Compound  Theory  Remark  Gravimetric density [g/cm³]
non-crystalline Au–Ni–Ti (51 at.% Au, 39 at.% Ni and 10 at.% Ti)  ML-DFT (r2SCAN)  a learned potential made the glass  13.85
glassy Ti$_{0.39}$Ta$_{0.32}$Nb$_{0.29}$O$_{x}$  ML-r2SCAN+rVV10  a learned potential made the glass  5.36
glassy Bi$_{0.5}$Ta$_{0.4}$Hf$_{0.1}$O$_{x}$  ML-r2SCAN+rVV10  a learned potential made the glass  8.49
amorphous Zn72As16Si12 oxide  ML-r2SCAN+rVV10  a learned potential made the glass  4.89
amorphous Ti62La25Ge7Ta6 oxide  ML-r2SCAN+rVV10  a learned potential made the glass  5.00
amorphous Sn58In20Si17Zn5 oxide  ML-r2SCAN+rVV10  a learned potential made the glass  5.91
glassy Ge–Te–S (49 at.% Ge, 13 at.% Te and 38 at.% S)  ML-r2SCAN+rVV10  a learned potential made the glass  4.18
glassy Y$_{0.49}$P$_{0.35}$Hf$_{0.16}$O$_{x}$  ML-r2SCAN+rVV10  a learned potential made the glass  4.96
amorphous As69Zn17In14 oxide  ML-r2SCAN+rVV10  a learned potential made the glass  4.68
glassy Na-Al-Si-O-N (cation ratio Na:Al:Si = 46:44:10, N/(N+O) = 0.09)  ML-r2SCAN+rVV10  a learned potential made the glass  2.64
glassy Mg$_{0.75}$Ga$_{0.25}$O$_{x}$  ML-r2SCAN+rVV10  a learned potential made the glass  3.62
amorphous Sc68Ti32 oxide  ML-r2SCAN+rVV10  a learned potential made the glass  3.90
glassy Sc$_{0.75}$Zn$_{0.25}$O$_{x}$  ML-r2SCAN+rVV10  a learned potential made the glass  4.24
glassy Zr$_{0.63}$W$_{0.22}$Y$_{0.15}$O$_{x}$  ML-r2SCAN+rVV10  a learned potential made the glass  5.80
glassy Ga$_{0.64}$Ta$_{0.36}$O$_{x}$  ML-r2SCAN+rVV10  a learned potential made the glass  6.23
glassy Al$_{0.62}$Si$_{0.33}$Hf$_{0.05}$O$_{x}$  ML-r2SCAN+rVV10  a learned potential made the glass  3.20